| compound | symmetry | system | method | remark | result |
|---|---|---|---|---|---|
| orthorhombic Al2 Pt1 Y1 | Cmcm, #63 | - | ML-r2SCAN meta-GGA | - | formation energy per atom -1.07 eV atom⁻¹ |
| PaFe4B | P6/mmm | - | ML-r2SCAN meta-GGA | - | electrical resistivity at 300 K 42.4 μΩ·cm |
| tetragonal Au2 Cd4 K1 | I4/mmm, #139 | Va_Au^0, Au-rich | ML-r2SCAN meta-GGA | - | E_form 0.92 eV |
| tetragonal Ag3 P1 S4 | I-42m, #121 | pair of Ag_P and P_Ag antisite defects, charge: 0 | ML-r2SCAN meta-GGA | - | ΔE for site exchange of a nearby atom pair 3.27 eV |
| hexagonal Dy6 Hf1 Mg1 S14 Y2 | P63/mmc, #194 | - | ML-r²SCAN+rVV10 | - | bulk modulus B0 78 GPa |
| crystalline ZnN on amorphous HfO2 | - | - | ML-r2SCAN meta-GGA | a learned potential made the glass | unrelaxed work of separation 1.75 J m⁻² |
| GaAs0.3125Sb0.6875/In0.375Ga0.625As0.5Sb0.5 on InP(001) | - | - | ML-HSE06 + spin-orbit coupling | this method failed a lab check | Ec(In0.375Ga0.625As0.5Sb0.5) - Ec(GaAs0.3125Sb0.6875) -0.26 eV |
| cubic VN (100)/cubic K (110) | - | - | ML-r²SCAN+rVV10 | this method failed a lab check | ideal work of separation 0.64 J m⁻² |
| NaAuBr2Cl | C2/m | - | ML-r²SCAN+rVV10 | - | CBM effective mass 0.38 m0 |
| tetragonal Co1 Re1 V2 | P4/mmm, #123 | - | ML-r2SCAN meta-GGA | - | G 116 GPa |
| Ag7BiSe6 | R3 | (11-23) surface | ML-r²SCAN+rVV10 | - | workfunction 5.29 eV |
| monoclinic K2 O6 Pt1 Tl2 | P21/c, #14 | - | ML-HSE06 hybrid DFT | - | optical dielectric constant 4.66 |